Within ML-r²SCAN, a neutral Ni vacancy in Mg2Ni6B (Fm-3m) (Ni-rich) is found to have a formation energy before geometry optimization of 1.45 eV.
The neutral V_Zr defect in Zr₃ON₂ (Immm, No. 71) (Zr-rich) was studied in ML-r²SCAN, where its formation energy before geometry optimization equals 2.29 eV.
Within ML-r²SCAN, a neutral Fe vacancy in Fe2CoSn9 (P42/mnm) (Fe-rich) is found to have a formation energy before geometry optimization of 0.54 eV.
Within ML-r2SCAN+rVV10, the neutral V_Si defect in GeSiO₃ (P3̄1m, No. 162) (Si-rich) is found to have a formation energy before geometry optimization of 14.7 eV.